A fitted model's guesses (not calculations)

We ran an ML model of a dielectric-dependent hybrid+SOC on PbHfO3/LaAl0.5Sc0.5O3 on PbHfO3(001) (remark: this method failed a lab check) and found that its conduction band step from PbHfO3 to LaAl0.5Sc0.5O3 is 1.8 eV. We ran ML-r2SCAN on SrTiPt2Cu2In2 (P-4m2) and found that its compression modulus is 98 GPa. When YVO4(110) covered by Ca(111) is calculated with ML-r2SCAN+rVV10 (remark: this method failed a lab check), the work of interfacial separation per unit area is 1.6 J/m². When the (110) surface of Sr3Mg3Zn3Bi2Se12 (I-42d) (from the bulk band edges) is calculated with ML-HSE06, the E_vac − E_VBM is 5.7 eV. We ran ML-HSE06 on HgGaSeCl (P3m1) and found that its estimated E_gap is 1.9 eV. When the (010) surface of K3SbO (P1) is calculated with an ML model of the study of adsorption in HSE06+D4 (starting from r2SCAN's structures), the H adsorption energy (HSE06+D4) is 0.0 eV. We ran ML-r2SCAN on CeYCu2O2S2 (P4mm) and found that its compression modulus is 97 GPa. We ran ML-r2SCAN with HSE06's shift on amorphous Zr37Al33Si30 oxynitride with 33% N (remark: a learned potential made the glass; this method failed a lab check) and found that its estimated optical band gap (Tauc) is 3.9 eV. When glassy phosphorus-tellurium (64 at.% P and 36 at.% Te) is calculated with ML-r2SCAN+rVV10 (remark: a learned potential made the glass), the material density is 4.2 g/cm³. We ran ML-HSE06+SOC on the GaSb0.8125As0.1875–Al0.75In0.25P heterointerface grown on AlSb(001) (remark: this method failed a lab check) and found that its conduction band step from GaAs0.1875Sb0.8125 to In0.25Al0.75P is 0.0 eV. When a neutral F vacancy (V_F) in Rb2KAsF6 (P21/c) (μ_F at the F-rich limit) is calculated with ML-r2SCAN, the E_form is 4.9 eV. When Ta2V3C4 (C2/m) is calculated with ML-LDA, the estimated E_gap is 0.0 eV. We ran ML-r2SCAN+rVV10 on glassy Si20Zr18.5O30.8N30.8 (remark: a learned potential made the glass) and found that its material density is 4.2 g/cm³. We ran ML-r2SCAN+rVV10 on glassy Si16.2Y12.5Al8.1O63.2 (remark: a learned potential made the glass) and found that its material density is 3.6 g/cm³. We ran ML-r2SCAN on crystalline MoNbC2/SiO2 (remark: a learned potential made the glass) and found that its work of separation with slabs frozen at the interface geometry is 0.6 J/m². When NiRh2Pd (P4/mmm) is calculated with ML-r2SCAN, the estimated E_gap is 0.0 eV.